Calculated results with some random noise added

Crystal  Space group  System  Method  Remark  Result
Co  P63/mmc  Pd migration by the vacancy mechanism, hcp, on Co's site, paired with a vacancy of Co  approximate r²SCAN  -  migration barrier (in all three dimensions) 1.28 eV
InP  F-43m  Cr migration by the interstitial mechanism, zinc-blende, charge +1, unpaired electrons: 5  approximate HSE  -  migration barrier (in all three dimensions) 1.35 eV
tetragonal strontium titanium oxide  -  Ag_i diffusion, 1+ charge state  approximate r²SCAN  -  migration barrier (in all three dimensions) 1.56 eV
β-gallia  -  F_i diffusion, 1+ charge state  approximate HSE  The lowest form's or the saddle's largest moves, in the smaller cell and then in HSE06, add up to over 0.8 Å, so HSE06's value is less sure; At the highest saddle the closed shell isn't the lowest electronic state  migration barrier (along [0 1 0]) 2.08 eV